Formula, Theory, Remark, Young's modulus [GPa]
InGeTeSe glass (atomic ratio In:Ge:Te:Se = 8:7:65:20), ML-r²SCAN+rVV10, a learned potential made the glass, 20